Surrogate-model predictions

Q: What does ML-r2SCAN+rVV10 give for K2HgI2Cl2 (No. 82)?
A: The elastic anisotropy index Aᵁ is 1.28.

Task: estimate the ML-r2SCAN result for Mg2Ga2GeO7 (No. 4).
Answer: elastic anisotropy index Aᵁ 0.60

Q: What does ML-r2SCAN give for Ce2Hf4Po3N6 (No. 44)?
A: The elastic anisotropy index Aᵁ is 4.2.

Task: estimate the ML-r2SCAN+U result for CdMn3O7 (R-3).
Answer: elastic anisotropy index Aᵁ 9.1

Task: estimate the ML-r2SCAN result for Zr42Ga8Co10Ni7Pt2 (No. 139).
Answer: elastic anisotropy index Aᵁ 0.107

Q: What does ML-r2SCAN give for Ti5AlZn5Ga8 (No. 123)?
A: The elastic anisotropy index Aᵁ is 0.072.

Task: estimate the ML-r2SCAN result for CaMn2C2 (No. 139).
Answer: elastic anisotropy index Aᵁ 2.34

Task: estimate the ML-r2SCAN result for BaLa6Be2Tl2Ga2Te16 (No. 2).
Answer: elastic anisotropy index Aᵁ 0.65

Q: What does ML-r2SCAN give for ZrTaAuS (No. 63)?
A: The elastic anisotropy index Aᵁ is 1.40.

Q: What does ML-r2SCAN give for La4CoNi3 (No. 25)?
A: The elastic anisotropy index Aᵁ is 1.42.

Task: estimate the ML-r2SCAN result for La6Ni2Ru (No. 14).
Answer: elastic anisotropy index Aᵁ 0.59

Task: estimate the ML-r2SCAN result for Na3La2YAl2Sn (No. 156).
Answer: elastic anisotropy index Aᵁ 0.49

Q: What does ML-r2SCAN give for PdMoSeF (No. 67)?
A: The elastic anisotropy index Aᵁ is 5.9.

Task: estimate the ML-r2SCAN result for Mg3Mn8Mo2 (No. 148).
Answer: elastic anisotropy index Aᵁ 0.208

Q: What does ML-r2SCAN give for CaTa4As2Ir7 (No. 166)?
A: The elastic anisotropy index Aᵁ is 0.77.

Task: estimate the ML-r2SCAN result for KSr3Fe2CuSe2O5 (I4/mmm).
Answer: elastic anisotropy index Aᵁ 0.48

Task: estimate the ML-r2SCAN result for La2Al4InSn3 (No. 115).
Answer: elastic anisotropy index Aᵁ 2.04

Task: estimate the ML-r2SCAN result for Zn5Mg4Hf (No. 123).
Answer: elastic anisotropy index Aᵁ 3.6

Task: estimate the ML-r2SCAN result for LaGa6Al (No. 123).
Answer: elastic anisotropy index Aᵁ 1.19

Task: estimate the ML-r2SCAN result for La8PtGa2 (No. 6).
Answer: elastic anisotropy index Aᵁ 0.77

Task: estimate the ML-r2SCAN+U+rVV10 result for Mn(OH)N (No. 62).
Answer: elastic anisotropy index Aᵁ 1.06

Task: estimate the ML-r2SCAN result for La20YbZr3Ga12 (No. 189).
Answer: elastic anisotropy index Aᵁ 0.213

Q: What does ML-r2SCAN give for Se4Zn (No. 139)?
A: The elastic anisotropy index Aᵁ is 2.47.

Task: estimate the ML-r2SCAN result for Al2Ni2Au (No. 71).
Answer: elastic anisotropy index Aᵁ 1.11

Q: What does ML-r2SCAN give for MnSn5 (Cm)?
A: The elastic anisotropy index Aᵁ is 1.17.

Task: estimate the ML-r2SCAN result for Y3GaSi3 (No. 12).
Answer: elastic anisotropy index Aᵁ 0.223

Q: What does ML-r2SCAN give for Ta5Mn3Al3Ni4Pd (P3m1)?
A: The elastic anisotropy index Aᵁ is 0.055.

Q: What does ML-r2SCAN give for BiAu3Si (No. 107)?
A: The elastic anisotropy index Aᵁ is 1.29.

Q: What does ML-r2SCAN give for MgZr6Sc12In (P21/m)?
A: The elastic anisotropy index Aᵁ is 0.59.

Q: What does ML-r2SCAN+U give for Ni3Fe2O6 (No. 139)?
A: The elastic anisotropy index Aᵁ is 0.49.

Task: estimate the ML-r2SCAN result for La4IrGe2 (C2/m).
Answer: elastic anisotropy index Aᵁ 0.67

Task: estimate the ML-r2SCAN result for Ti2NiPt2CuGa2 (No. 115).
Answer: elastic anisotropy index Aᵁ 12.2